Predictions of a model fitted to DFT (not first-principles results).

Q: What does ML-r²SCAN+rVV10 on a learned potential's paths give for sulfur hopping between interstitial positions in ordered Sr$_{0.5}$Ca$_{0.5}$S [Fm$\bar{3}$m] (path: the easiest)?
A: The migration barrier is 0.3 eV.

Q: What does ML-r²SCAN with HSE06 band edges give for V3Pt on CdZnTe2(001) (remark: this method failed a lab check)?
A: The electron barrier is 0.9 eV.

Q: What does ML-r²SCAN+rVV10 give for indium silicon zinc oxide glass (In$_{0.53}$Si$_{0.31}$Zn$_{0.16}$O$_{1.575}$) (remark: a learned potential made the glass)?
A: The Young's modulus is 92 GPa.

Q: What does ML-r²SCAN+rVV10 with HSE06 band edges give for ML platinum disulfide/tungsten disilicide (110) (remark: this method failed a lab check)?
A: The electron barrier is 1.1 eV.

Task: estimate the ML-r²SCAN+rVV10 with HSE06 band edges result for I-42m Cu2CdSiTe4(001) on F-43m BeSe(100).
Answer: valence offset (film less substrate) 0.3 eV

Task: estimate the ML-r²SCAN+rVV10 result for AgNiTe$_{4}$ [P2/m].
Answer: plasma frequency 4.4 eV

Task: estimate the ML-r²SCAN+U and HSE06 result for CuFeAlS4 [P21].
Answer: electronic permittivity 7.3

Q: What does ML-r²SCAN+U give for LaGeMoO$_{6}$ [P312]?
A: The formation energy is -2.5 eV per atom.